Estimates, from a fitted model

# ML-estimated fundamental gap [electron-volts]; ML-estimated formation enthalpy per atom [eV/at.]
Na₀.₉₇K₀.₀₃F: 10.9, -3.0
B₃Dy₅Li₂O₁₃ (P2₁/m, #11): 5.9, -3.4
BiAg₂ClF₄: 3.1, -1.6
Cs1.95Rb0.05HgSe2: 2.9, -1.0
Lu2Zr2O7: 4.7, -3.8
Au₂TeO₄: 1.8, -0.52
NiGeN₂: 1.8, -0.08
Co₂O₃ (cobalt sesquioxide): 1.5, -1.3
BiAlH₂SeCl₆: 2.9, -1.0
Ca2SeO (P4/nmm): 4.1, -2.7
YLaSr₃S₆: 2.9, -2.4
KNaRuTaO5: 1.6, -2.2
Cu0.5Si0.8Ge0.2Pb1.75S4: 1.7, -0.62
RbGe5BiO12: 3.7, -1.8
NaRb₂Cl₂I: 6.2, -2.0
Ca₃HCl₇: 7.1, -2.4
RbCl₀.₉₈Br₀.₀₂ (Fm3̄m, #225): 8.2, -2.2
LaSb₀.₀₆H₂.₈₄: 1.7, -0.62
ordered In₀.₇₅Ga₀.₂₅N: 1.3, -0.22
K0.95Na0.05P5Pb2O15: 5.0, -2.3
ZnMgSF: 3.5, -2.1
Tb₃Ge₂O₈I: 4.3, -2.9
RbSm₂Ag₃Se₁.₅S₃.₅: 2.0, -1.3
NaVP₂O₆: 2.6, -2.5
Ba3NdSe7: 1.8, -1.8
Sn0.15Pb0.85S: 0.68, -0.49
ZrGa25O39: 5.1, -2.3
BaHfN2O8: 4.5, -1.6
GaP₃N₃Cl₉: 4.4, -0.8
Hg₄Ag₂I₄Br₃: 2.2, -0.41
Ag2AlGaSe4 (I-4): 2.2, -0.63
Li₂WS₀.₁O₃.₉: 4.2, -2.3